Estimates from a network trained on simulations (not first-principles results).

We ran ML-r²SCAN on Hf5Si2Ni4SnW(0 1 0) (Cmmm, No. 65) and found that its surface energy per unit area is 1.93 J m-2.
We ran ML-r²SCAN on La8Pt24MgSb15(1 0 0) (Cmm2, No. 35) and found that its surface energy per unit area is 0.84 J m-2.
When Ca2TcAl3(20-21) (P6_3/mmc, No. 194) is calculated with ML-r²SCAN, the surface energy per unit area is 1.12 J m-2.
When the (11-1) surface of Mg15CdGa8P8N32 (P1) is calculated with ML-r²SCAN, the surface energy per unit area is 1.53 J m-2.
We ran ML-r²SCAN on the (110) surface of Ta6Ga2C (Fm-3m) and found that its surface energy per unit area is 2.43 J m-2.
When Ca2Pb(10-11) (P6_3/mmc, No. 194) is calculated with ML-r²SCAN, the surface energy per unit area is 0.69 J m-2.
When CoRuRh2(0 0 1) (Pmmm, No. 47) is calculated with ML-r²SCAN, the surface energy per unit area is 2.42 J m-2.
When Mo3Au2Si6(1 1 2) (Immm, No. 71) is calculated with ML-r²SCAN, the surface energy per unit area is 1.53 J m-2.
We ran ML-r2SCAN+rVV10 on K2Pt2Ge(0001) (R-3m, No. 166) and found that its surface energy per unit area is 0.18 J m-2.
We ran ML-r²SCAN on SrLa5Te8(1 0 0) (I-4, No. 82) and found that its surface energy per unit area is 0.53 J m-2.
We ran ML-r2SCAN+rVV10 on Ga6Mg3O2N2Se6F2(1 -2 2) (P-1, No. 2) and found that its surface energy per unit area is 0.69 J m-2.
When TlBa6In2Ta3O18(1 1 0) (I4/m, No. 87) is calculated with ML-r²SCAN, the surface energy per unit area is 1.23 J m-2.
We ran ML-r2SCAN+rVV10 on the (11-20) surface of V3Hg4MoN8 (R3m) and found that its surface energy per unit area is 1.37 J m-2.
When BiC4O3(3 1 -1) (C2/m, No. 12) is calculated with ML-GGA-PBEsol, the surface energy per unit area is 0.22 J m-2.
We ran ML-r2SCAN+U on LaMnF6(1 1 0) (Cmcm, No. 63) and found that its surface energy per unit area is 0.42 J m-2.
We ran ML-r²SCAN on L21 ScCo2Ge(3 3 1) and found that its surface energy per unit area is 1.91 J m-2.